{"compound": "CaZnSi2P3", "space_group": "P21/m", "method": "ML-r²SCAN", "elastic constant C66 [GPa]": 37.8}
{"compound": "CsCrP₂O₂Se₅", "space_group": "P1", "method": "ML-r²SCAN+rVV10", "elastic constant C66 [GPa]": 13.5}